Machine-learning estimates, not calculations

Within surrogate hybrid DFT (HSE06), a complex of a nitrogen antisite on the boron site and tungsten substituting for boron in h-BN in P6₃/mmc is found to have an association energy (positive if bound) for neutral pair from neutral constituents of 1.65 eV.
Within estimated hybrid DFT (HSE06), a complex of phosphorus substituting for oxygen and yttrium substituting for silicon in α-quartz SiO₂ is found to have an association energy (positive if bound) for E_F at midgap of 1.45 eV.